Calculated results with some random noise added

crystal	space group	case	method	remark	result
zinc-blende InP	F-43m, #216	Be–Mg defect pair (Be_In–Mg_In)	approximate HSE	-	binding energy of the complex (positive = bound) for Be_In⁻ + Mg_In⁻ → (Be_In-Mg_In)²⁻ 0.15 eV
hexagonal La2O3	P-3m1, #164	Sr–vacancy defect pair (Sr_La–V_O)	approximate HSE	-	binding energy of the complex (positive = bound) for Sr_La⁻ + V_O⁺ → (Sr_La-V_O)⁰ 0.02 eV
β-Si3N4	-	C–vacancy defect pair (C_Si–V_Si)	approximate HSE	C_Si–v_Si(-4) may not be converged; C_Si–v_Si can rearrange into a lower defect; v_Si(-4) may not be converged; v_Si can rearrange into a lower defect	binding energy of the complex (positive = bound) for C_Si⁰ + V_Si⁴⁻ → (C_Si-V_Si)⁴⁻ 0.83 eV
c-In2O3	-	Al–N defect pair (Al_In–N_O)	approximate HSE	the host may rearrange around Al_In–N_O(+4); the host may rearrange around Al_In–N_O(+3)	E(3+/4+) - E_VBM 0.97 eV
corundum (Al2O3)	-	C–Ca defect pair (C_Al–Ca_Al)	approximate HSE	C_Al–Ca_Al(-4) has rearranged away from the named sites; the host may rearrange around C_Al–Ca_Al(-4); C_Al–Ca_Al(-4) may not be converged	E(4-/3-) - E_VBM 6.95 eV
rhombohedral LaAlO3	R-3c	Si on Al's site next to a vacancy of La	approximate HSE	-	binding energy of the complex (positive = bound) for Si_Al⁺ + V_La²⁻ → (Si_Al-V_La)⁻ 0.37 eV
monoclinic InGaZnO4	P2/m, #10	Al–F defect pair (Al_Zn–F_O), atomically ordered alloy	approximate HSE	-	binding energy of the complex (positive = bound) for neutral pair from neutral constituents -0.32 eV
hafnon (HfSiO4)	-	Si–vacancy defect pair (Si_Hf–V_Hf)	approximate HSE	-	E(2-/-) - E_VBM 1.31 eV
beta-Ga2O3	C2/m, #12	Hf–Ti defect pair (Hf_Ga–Ti_Ga)	approximate HSE	-	E(+/2+) - E_VBM 2.75 eV
low quartz (SiO2)	-	B–B defect pair (B_Si–B_Si)	approximate HSE	-	E(2-/-) - E_VBM 3.94 eV
m-HfO2	-	N–Si defect pair (N_O–Si_Hf)	approximate HSE	some electrons of N_O–Si_Hf(-2) may be the host's own	binding energy of the complex (positive = bound) for N_O⁻ + Si_Hf⁻ → (N_O-Si_Hf)²⁻ -0.1 eV
tetragonal SnO	P4/nmm, #129	Be_i migration, +2 charge state	approximate HSE	-	E_mig within the (0 0 1) plane 1.3 eV
cubic GaAs	-	Ga–In defect pair (Ga_As–In_Ga)	approximate HSE	-	binding energy of the complex (positive = bound) for Ga_As⁺ + In_Ga⁰ → (Ga_As-In_Ga)⁺ 0.21 eV
hexagonal BN	-	Be–vacancy defect pair (Be_B–V_B)	approximate HSE	Be_B–v_B can rearrange into a lower defect; v_B can rearrange into a lower defect	binding energy of the complex (positive = bound) for Fermi level in the middle of the gap 0.01 eV
wurtzite GaN	P63mc	B on Ga's site next to Mn on Ga's site	approximate HSE	-	E(+/2+) - E_VBM 0.68 eV
zinc-blende CdTe	F-43m	F on Te's site next to a vacancy of Cd	approximate HSE	-	E(-/+) - E_VBM 0.27 eV
tetragonal ZrSiO4	I41/amd, #141	F–vacancy defect pair (F_O–V_Zr)	approximate HSE	v_Zr(-4) may not be converged	binding energy of the complex (positive = bound) for Fermi level in the middle of the gap 2.29 eV
diamond cubic Si	Fd-3m, #227	vanadium in an interstitial position	approximate HSE	-	E(+/2+) - E_VBM 0.54 eV
LiTaO3	R3c	He migration by the interstitial mechanism, rhombohedral, charge 0	approximate HSE	-	migration energy (Em) for three-dimensional transport 1.07 eV
cubic Y2O3	Ia-3, #206	Hf–vacancy defect pair (Hf_Y–V_O)	approximate HSE	-	binding energy of the complex (positive = bound) for neutral pair from neutral constituents 0.48 eV
monoclinic ZrO2	-	Ca–Ti defect pair (Ca_Zr–Ti_Zr)	approximate HSE	-	binding energy of the complex (positive = bound) for Ca_Zr²⁻ + Ti_Zr⁰ → (Ca_Zr-Ti_Zr)²⁻ 0.7 eV
Si2N2O	Cmc21	F on O's site next to N on O's site	approximate HSE	-	binding energy of the complex (positive = bound) for Fermi level at the valence band maximum 0.09 eV
zinc-blende ZnTe	-	N–N defect pair (N_Te–N_Te)	approximate HSE	the host may rearrange around N_Te–N_Te(+2)	E(2-/2+) - E_VBM 0.69 eV
cassiterite (SnO2)	-	Sb–vacancy defect pair (Sb_Sn–V_Sn)	approximate HSE	the host may rearrange around Sb_Sn–v_Sn(0); Sb_Sn–v_Sn can rearrange into a lower defect; v_Sn(0) can rearrange into a lower defect; the host may rearrange around v_Sn(0); v_Sn can rearrange into a lower defect	binding energy of the complex (positive = bound) for Fermi level in the middle of the gap 0.82 eV
cubic diamond (C)	-	Sn–vacancy pair (Sn_C–V_C)	approximate HSE	-	binding energy of the complex (positive = bound) for Sn_C⁰ + V_C²⁺ → (Sn_C-V_C)²⁺ 9.26 eV
diamond-cubic Ge	Fd-3m, #227	P_i migration, +1 charge state	approximate r²SCAN	-	migration energy (Em) for three-dimensional transport 0.68 eV
cubic Sc2O3	Ia-3, #206	N–Si defect pair (N_O–Si_Sc)	approximate HSE	-	E(4+/5+) - E_VBM 1.07 eV
rutile TiO2	P42/mnm	Mg on Ti's site next to Mg on Ti's site	approximate HSE	sensitive to the host's soft mode; Mg_Ti–Mg_Ti(-4) may not be converged	binding energy of the complex (positive = bound) for Fermi level in the middle of the gap -0.24 eV
monoclinic ordered Hf0.5Zr0.5O2	Pc, #7	F–N defect pair (F_O–N_O), atomically ordered alloy	approximate HSE	-	E(2-/-) - E_VBM 5.09 eV
wurtzite BeO	P63mc, #186	diffusion of O-site S via O vacancies, +2 charge state	approximate r²SCAN	-	E_mig within the (0 0 1) plane 2.82 eV
zinc-blende AlAs	-	Te–H defect pair (Te_As–H_i)	approximate HSE	-	binding energy of the complex (positive = bound) for Fermi level at the conduction band minimum 0.72 eV
2H-MoS2	P63/mmc, #194	Se–vacancy defect pair (Se_S–V_Mo)	approximate HSE	-	binding energy of the complex (positive = bound) for Se_S⁰ + V_Mo⁻ → (Se_S-V_Mo)⁻ 0.46 eV